Neural-network predictions for materials that may not exist (not calculations)

| formula | symmetry | case | method | remark | result |
|---|---|---|---|---|---|
| antimony sesquioxide | Pccn | H at an interstitial site | ML-HSE06 hybrid DFT | further charges may be stable | E(0/+) - E_VBM 2.61 eV |
| HfTi3Ge2P2 | P3m1 | - | ML-r2SCAN meta-GGA | - | bulk modulus B_0 136 GPa |